Machine-learning estimates, not calculations

surrogate r²SCAN+rVV10 run on Pnma NaMgF3(001) on I-4 BAsO4(100) finished: work of separation = 0.54 J/m²
surrogate r²SCAN+rVV10 run on cubic ScPt(110) grown on orthorhombic TlI(111) (remark: this method failed a lab check: work of separation) finished: work of separation = 0.76 J/m²